At the ML-r2SCAN level, NaCaNb2O6F [Imma] shows an effective mass (holes) of 2.74 m_e.
According to ML-r2SCAN, tetragonal Sn2Ni2NbSc [I-42d] has an effective mass (holes) of 0.95 m_e.
At the ML-r2SCAN+U level, tetragonal VTl3O5 [P4/nmm] shows an effective mass (holes) of 1.45 m_e.
According to ML-r2SCAN+rVV10, Na3LaLu2Se6 [P21] has an effective mass (holes) of 0.85 m_e.
At the ML-r2SCAN+U level, tetragonal FeMg30SrO32 [P4/mmm] shows an effective mass (holes) of 40 m_e.
At the ML-r2SCAN+rVV10 level, triclinic Bi2Dy4S9 [P-1] shows an effective mass (holes) of 1.28 m_e.
According to ML-r2SCAN+U, monoclinic GaFe2CaO6 [Cc] has an effective mass (holes) of 4.6 m_e.
According to ML-r2SCAN, triclinic VBaF6 [P-1] has an effective mass (holes) of 25.1 m_e.
At the ML-r2SCAN+rVV10 level, monoclinic Ba3As2Se4 [C2/c] shows an effective mass (holes) of 2.00 m_e.
According to ML-r2SCAN+rVV10, TlNb3O8 [C2221] has an effective mass (holes) of 3.10 m_e.
According to ML-r2SCAN, CrS(SH) [Pmn21] has an effective mass (holes) of 0.98 m_e.
According to ML-r2SCAN, cubic ZnHg2S3 [Pm-3n] has an effective mass (holes) of 0.81 m_e.